Estimates, from a fitted model

# ML-estimated band-gap energy [eV]; ML-estimated average volume per atom [Å³ per atom]; ML-estimated Debye temperature [K]
NiGe$_4$H$_6$O$_6$: 3.91 12.2 306
Sb$_{1.6}$Cr$_{0.4}$Te$_3$: 0.18 30 169
BaLi2NiGeS5: 1.88 21 302
Sn0.02Ge0.98Se: 1.14 23 220
KGeI3: 1.85 40 128
Sb$_2$Te$_{2.35}$Se$_{0.65}$: 0.33 31 170
PdGa5Te8: 0.99 30 194
InNdLa$_{10}$Se$_9$S$_9$: 1.95 26 255
Ti$_{0.97}$Sb$_{0.03}$Se$_2$: 0.09 22 227
hexagonal La$_3$CuGe$_{0.96}$Mn$_{0.04}$Se$_7$ [P6$_3$, #173]: 1.87 25 229
Ca$_2$GeBi$_2$O$_7$: 3.26 14.9 321
BiGaTb$_4$S$_9$: 2.03 22 269
Rb$_2$SnCl$_{4.5}$I$_{1.5}$: 2.66 33 133
Bi3O4F: 2.95 16.5 213
Cd0.9Ca0.1S: 2.56 25 213
Pb$_9$Bi$_8$S$_{21}$: 0.83 26 186
Cd$_6$La$_2$Rb$_2$Te$_3$Se$_7$: 1.93 31 169
SrSn2S3: 1.53 25 245
AgSb(PO3)2: 3.39 14.6 286
Zn0.66Cd0.34Se: 2.25 24 234
I0.3Cl2.7OV: 1.68 24 173
Zn0.51Ba0.49O: 4.04 16.7 322
triclinic KSb$_5$O$_8$ [P$\bar{1}$, #2]: 3.04 17.9 232
Pt$_{0.5}$Rh$_{0.5}$S$_{1.95}$: 0.86 17.5 291
Cs2Al2GeS6: 3.48 29 197
CaTl7.84Pr0.16H4O15: 2.28 12.7 237
C$_{0.2}$N$_{0.8}$: 4.62 12.5 281
GaSb$_{0.98}$N$_{0.02}$: 0.57 28 269
orthorhombic Lu$_4$O$_9$SbSc [Aea2, #41]: 3.97 13.4 370
Li$_{1.6}$Ag$_{0.4}$Cd$_3$Se$_4$O$_{12}$: 4.19 14.6 282
Ta11Y8S28: 0.88 20 313
orthorhombic HgBiCsSe$_3$ [Cmcm, #63]: 1.43 33 121